{"compound": "Fe₄SbAs₃", "space_group": "P2₁/c", "system": "(102̄)-oriented surface", "method": "ML-r2SCAN", "surface energy per unit area [J/m²]": 0.77}